compound & theory & remark & hole barrier [eV] \\
\hline
ZnS (001) contacted by CuTe & ML-r2SCAN with HSE06 band edges & this method failed a lab check & 1.6 \\
NbPt2 on β-Ga2O3(010) & ML-r2SCAN with HSE06 band edges & this method failed a lab check & 3.7 \\
diamond (111) contacted by PtTe$_2$ & ML-r2SCAN with HSE06 band edges & this method failed a lab check & 1.4 \\
6H-SiC (000$\bar{1}$) contacted by Nb$_5$Te$_4$ & ML-r2SCAN with HSE06 band edges & this method failed a lab check & 1.5 \\
AlGaN$_2$ (10$\bar{1}$0) contacted by ErPt$_3$ & ML-r2SCAN with HSE06 band edges & this method failed a lab check; 4f levels left out & 2.1 \\
Ge (111) contacted by ScGa$_2$ & ML-r2SCAN with HSE06 band edges & this method failed a lab check & 0.3 \\
Si (100) contacted by RuO$_2$ & ML-r2SCAN with HSE06 band edges & this method failed a lab check & 0.6 \\
NbSn2 on Si(110), with segregated Te & ML-r2SCAN with HSE06 band edges & this method failed a lab check & 0.7 \\
GaSb (100) contacted by YPt$_3$ & ML-r2SCAN with HSE06 band edges & this method failed a lab check & 0.2 \\
O-terminated diamond (100) contacted by NiB & ML-r2SCAN with HSE06 band edges & this method failed a lab check & 2.2 \\
GaP (100) contacted by Ga & ML-r2SCAN with HSE06 band edges & this method failed a lab check & 1.0 \\
AlN (0001) contacted by ZrMo$_2$ & ML-r2SCAN with HSE06 band edges & this method failed a lab check & 2.8 \\
Ge (110) contacted by YSn$_3$ & ML-r2SCAN with HSE06 band edges & this method failed a lab check & 0.1 \\
4H-SiC (000$\bar{1}$) contacted by TaB$_2$ & ML-r2SCAN with HSE06 band edges & this method failed a lab check & 2.6 \\
Si (110) contacted by ScPd & ML-r2SCAN with HSE06 band edges & this method failed a lab check & 0.8 \\
ZnO (10$\bar{1}$0) contacted by ZrNi & ML-r2SCAN with HSE06 band edges & this method failed a lab check & 2.8 \\
O-terminated diamond (100) contacted by Cr$_3$Ge & ML-r2SCAN with HSE06 band edges & this method failed a lab check & 2.3 \\
3C-SiC (110) contacted by La$_2$Sb & ML-r2SCAN with HSE06 band edges & this method failed a lab check & 1.6 \\
GaSb (100) contacted by ScNi$_2$Ga & ML-r2SCAN with HSE06 band edges & this method failed a lab check & 0.4 \\
InAlAs$_2$ (001) contacted by ZrOs$_2$ & ML-r2SCAN with HSE06 band edges & this method failed a lab check & 0.9 \\
RhBi on H-terminated diamond(110) & ML-r2SCAN with HSE06 band edges & this method failed a lab check & 0.4 \\
CuAl2 on ZnO(0001) & ML-r2SCAN with HSE06 band edges & this method failed a lab check & 3.2 \\
diamond (100) contacted by In & ML-r2SCAN with HSE06 band edges & this method failed a lab check & 0.8 \\
CdSe (0001) contacted by ScSe & ML-r2SCAN with HSE06 band edges & this method failed a lab check & 1.8 \\